Estimates from a network trained on simulations for possibly hypothetical materials (not simulated directly).

With ML-r2SCAN, we obtain for a (311)-oriented surface of Ca2HfSnO6 (space group Fm-3m) (from the bulk band edges) an IP of 5.86 eV.
With ML-r2SCAN, we obtain for the (11-20) surface of LaCuTe2 (space group P3m1) (from the bulk band edges) an IP of 4.37 eV.
Calculations on the (010) surface of Mg4CoHfO8 (space group Cmmm) (from the bulk band edges) with ML-r2SCAN+U yield an IP of 6.29 eV.
Calculations on the (001) surface of LaNdIn6O12 (space group I4/mcm) (from the bulk band edges) with ML-HSE06 (remark: 4f levels left out) yield an IP of 6.60 eV.
With ML-HSE06, we obtain for the (111) surface of Ca2AlNbO6 (space group C2/m) (from the bulk band edges) an IP of 7.60 eV.
Calculations on the (11-20) surface of Ca6B6Te3O20 (space group R-3) (from the bulk band edges) with ML-r2SCAN yield an IP of 4.52 eV.
With ML-r2SCAN+U, we obtain for a (001)-oriented surface of Ba2MnV2O8(OH) (space group P21/m) (from the bulk band edges) an IP of 5.40 eV.
With ML-r2SCAN, we obtain for a (10-1)-oriented surface of SrRaSiO4 (space group P21/m) (from the bulk band edges) an IP of 4.41 eV.